Machine-learning estimates, not calculations

1. C2/m BaBiO3(010) on P213 FeSi(110): ML-predicted r2SCAN+rVV10 work of interfacial separation 2.75 J m-2
2. film of cubic Yb(100) on cubic NaH(100): ML-predicted r2SCAN+rVV10 (remark: this method failed a lab check: work of separation) work of interfacial separation 0.63 J m-2
3. film of monoclinic SrSiO$_{3}$(10$\bar{1}$) on trigonal Ge$_{2}$Sb$_{2}$Te$_{5}$(0001): ML-predicted r2SCAN+rVV10 work of interfacial separation 0.28 J m-2
4. film of cubic TiRu(100) on trigonal Ag$_{2}$F(01$\bar{1}$1): ML-predicted r2SCAN+rVV10 work of interfacial separation 3.43 J m-2
5. film of cubic GaN(110) on cubic PbTe(110): ML-predicted r2SCAN+rVV10 work of interfacial separation 1 J m-2
6. film of cubic ThSe(100) on cubic ZnGa$_{2}$O$_{4}$(100): ML-predicted r2SCAN+rVV10 (remark: this method failed a lab check: work of separation) work of interfacial separation 3.02 J m-2
7. film of cubic NiMnSb(111) on cubic Ag(100): ML-predicted r2SCAN+rVV10 work of interfacial separation 2.28 J m-2
8. P4/nmm InBi(102) on Pm-3m VIr3(111): ML-predicted r2SCAN+rVV10 work of interfacial separation 2.15 J m-2
9. BaSO$_{4}$(100)/Ni(111) interface: ML-predicted r2SCAN+rVV10 (remark: this method failed a lab check: a work of adhesion's change between two substrates) work of separation (WoS) 0.64 J m-2
10. MoN(0001)/CuAu(101) interface: ML-predicted r2SCAN+rVV10 (remark: this method has passed no lab check, and failed one on pairs that react) work of separation (WoS) 2.14 J m-2
11. Pm-3m NbIr3(111) on P63/mmc Pm(0001): ML-predicted r2SCAN+rVV10 work of interfacial separation 3.86 J m-2
12. Pnma IrGe(011) on Pm-3m MgAu(100): ML-predicted r2SCAN+rVV10 work of interfacial separation 2.5 J m-2
13. CeO$_{2}$(110)/CuZn(110) interface: ML-predicted r2SCAN+rVV10 (remark: this method failed a lab check: a work of adhesion's change between two substrates) work of separation (WoS) 1.43 J m-2
14. film of cubic Ti$_{3}$InN(100) on hexagonal Co(0001): ML-predicted r2SCAN+rVV10 work of interfacial separation 4.12 J m-2
15. film of cubic YNi$_{2}$(100) on cubic HfIr$_{3}$(100): ML-predicted r2SCAN+rVV10 work of interfacial separation 4.5 J m-2
16. P42/mnm RuO2(100) on P-3m1 CaMg2N2(10-11): ML-predicted r2SCAN+rVV10 (remark: this method failed a lab check: work of separation) work of interfacial separation 1.21 J m-2
17. film of tetragonal ZnSb$_{2}$O$_{6}$(100) on rhombohedral Ba$_{2}$PCl(10$\bar{1}$4): ML-predicted r2SCAN+rVV10 work of interfacial separation 1.64 J m-2
18. film of orthorhombic ZrSi$_{2}$(010) on cubic VFeSb(100): ML-predicted r2SCAN+rVV10 (remark: this method failed a lab check: work of separation) work of interfacial separation 3.48 J m-2
19. film of tetragonal ThCl$_{4}$(101) on tetragonal PtS(101): ML-predicted r2SCAN+rVV10 work of interfacial separation 0.61 J m-2
20. film of cubic Ag(111) on orthorhombic Co$_{2}$Si(001): ML-predicted r2SCAN+rVV10 work of interfacial separation 2.5 J m-2
21. film of cubic Pt(110) on cubic Ba$_{2}$MgWO$_{6}$(100): ML-predicted r2SCAN+rVV10 (remark: this method failed a lab check: work of separation) work of interfacial separation 1.83 J m-2
22. film of rhombohedral PtTe(0001) on trigonal CaZn$_{2}$P$_{2}$(0001): ML-predicted r2SCAN+rVV10 (remark: this method failed a lab check: work of separation) work of interfacial separation 0.86 J m-2
23. film of cubic TmIn$_{3}$(111) on hexagonal LaZn$_{5}$(0001): ML-predicted r2SCAN+rVV10 work of interfacial separation 2.18 J m-2
24. film of rhombohedral RbLuSe$_{2}$(11$\bar{2}$0) on rhombohedral KHoS$_{2}$(0001): ML-predicted r2SCAN+rVV10 work of interfacial separation 0.42 J m-2